Q: What does ML-r²SCAN+rVV10 give for amorphous Ta67La24Zr9 oxide (remark: a learned potential made the glass)?
A: The mean bond distance is 2.146 Å.

Task: estimate the ML-r2SCAN result for Ca₄SnAs₄ (P2₁, #4).
Answer: polaron effective mass m_p* (holes) 0.55 m₀

Task: estimate the ML-r²SCAN+rVV10 result for Ca₂SiGe₃ (C2/m, #12).
Answer: mean atomic volume 22.6 A^3/atom

Q: What does ML-HSE06 give for LuTaO₄ (I4₁/a, #88)?
A: The electronic polarizability volume is 8.5 Å³ per formula unit.